Learned estimates of DFT results for real and hypothetical materials:

ML-r²SCAN run on Li3Al2BiS6 in Cmm2 finished: shear modulus = 19.8 GPa
ML-r2SCAN+rVV10 run on In23Se14S14 in Cm finished: shear modulus = 12.5 GPa